Values estimated by a neural network for real and hypothetical materials (not simulated directly)

Calculations on AsSbTeSe glass (atomic ratio As:Sb:Te:Se = 38:26:14:22) with ML-r²SCAN+rVV10 (remark: a learned potential made the glass) yield a mass density of 5.31 g/cm³.
With ML-r²SCAN+rVV10, we obtain for Al37.7Mg2.8O59.4 glass (remark: a learned potential made the glass) a mass density of 3.14 g/cm³.
With ML-r²SCAN+rVV10, we obtain for Al33.1P4.9O62 glass (remark: a learned potential made the glass) a mass density of 3.03 g/cm³.
Calculations on amorphous Zr64Si22La14 oxide with ML-r²SCAN+rVV10 (remark: a learned potential made the glass) yield a mass density of 4.98 g/cm³.
Calculations on Ge24.73Zn6.01Te3.89Zr0.71O64.66 glass with ML-r²SCAN+rVV10 (remark: a learned potential made the glass) yield a mass density of 4.33 g/cm³.
Calculations on Al26.9Sr14.5Si1.3O57.4 glass with ML-r²SCAN+rVV10 (remark: a learned potential made the glass) yield a mass density of 3.51 g/cm³.
Calculations on amorphous La43B40Ta17 oxide with ML-r²SCAN+rVV10 (remark: a learned potential made the glass) yield a mass density of 5.59 g/cm³.
Calculations on amorphous Hf38Al33B18Mg11 oxide with ML-r²SCAN+rVV10 (remark: a learned potential made the glass) yield a mass density of 5.95 g/cm³.
Calculations on SbTeSe glass (atomic ratio Sb:Te:Se = 7:75:18) with ML-r²SCAN+rVV10 (remark: a learned potential made the glass) yield a mass density of 5.61 g/cm³.
With ML-r²SCAN+rVV10, we obtain for amorphous Ge41Si40Ta12Sn7 oxide (remark: a learned potential made the glass) a mass density of 3.73 g/cm³.
With ML-r²SCAN+rVV10, we obtain for amorphous Ca68Ga29Ge3 oxide (remark: a learned potential made the glass) a mass density of 3.66 g/cm³.
Calculations on amorphous Al41Zn40Ge19 oxide with ML-r²SCAN+rVV10 (remark: a learned potential made the glass) yield a mass density of 4.27 g/cm³.
With ML-r²SCAN, we obtain for glassy CoNbWSi (atomic ratio Co:Nb:W:Si = 85:7:3:5) (remark: a learned potential made the glass) a mass density of 9.16 g/cm³.
With ML-r²SCAN+rVV10, we obtain for Ga20.9Sn10.7Mg7.9O60.6 glass (remark: a learned potential made the glass) a mass density of 5.40 g/cm³.
With ML-r²SCAN+rVV10, we obtain for Hf–In–O–N glass (26.5 at.% Hf, 9.8 at.% In, 55.4 at.% O and 8.3 at.% N) (remark: a learned potential made the glass) a mass density of 8.96 g/cm³.
Calculations on amorphous In46Sn33Ga21 oxide with ML-r²SCAN+rVV10 (remark: a learned potential made the glass) yield a mass density of 6.51 g/cm³.
Calculations on Sn21Te12.3O66.7 glass with ML-r²SCAN+rVV10 (remark: a learned potential made the glass) yield a mass density of 6.04 g/cm³.
Calculations on Al–Si–O–N glass (24.3 at.% Al, 13.7 at.% Si, 58.3 at.% O and 3.7 at.% N) with ML-r²SCAN+rVV10 (remark: a learned potential made the glass) yield a mass density of 2.86 g/cm³.
Calculations on Ti–Sc–Al–O–N glass (21.3 at.% Ti, 14.2 at.% Sc, 3.9 at.% Al, 41.8 at.% O and 18.8 at.% N) with ML-r²SCAN+rVV10 (remark: a learned potential made the glass) yield a mass density of 3.95 g/cm³.
With ML-r²SCAN, we obtain for glassy NiFeB (atomic ratio Ni:Fe:B = 59:9:32) (remark: a learned potential made the glass) a mass density of 7.86 g/cm³.
With ML-r²SCAN+rVV10, we obtain for Zn26.1Ge8.3Al5.7Ga3.5O56.4 glass (remark: a learned potential made the glass) a mass density of 4.92 g/cm³.
Calculations on CoSiB glass (atomic ratio Co:Si:B = 35:47:18) with ML-r²SCAN (remark: a learned potential made the glass) yield a mass density of 5.50 g/cm³.
Calculations on FeHfSiB glass (atomic ratio Fe:Hf:Si:B = 47:13:12:28) with ML-r²SCAN (remark: a learned potential made the glass) yield a mass density of 8.29 g/cm³.
Calculations on amorphous Zn43Hf38Ga10Sb9 oxide with ML-r²SCAN+rVV10 (remark: a learned potential made the glass) yield a mass density of 7.36 g/cm³.